# A fitted model's guesses for possibly hypothetical materials (not first-principles results)

[ML-r2SCAN with HSE06 band edges] CaPdP2O7 (space group Imma), Cl on O's site, in the growth that favours it most (remark: further charges may be stable): formation energy with the Fermi level at midgap = 3.06 eV
[ML-r2SCAN with HSE06 band edges] CeAgS₂ (space group P4̄m2), sulfur monovacancy, in the growth regime where the defect forms most readily (remark: further charges may be stable): formation energy with the Fermi level at midgap = 2.32 eV
[ML-r2SCAN with HSE06 band edges] BeCd₃S₄ (space group P4̄3m), interstitial hydrogen atom, in the growth regime where the defect forms most readily (remark: further charges may be stable): formation energy with the Fermi level at midgap = 1.37 eV
[ML-r2SCAN+rVV10 with HSE06 band edges] UCu2VSe4 (space group Ama2), Se vacancy, in the growth that favours it most (remark: further charges may be stable): formation energy with the Fermi level at midgap = 2.57 eV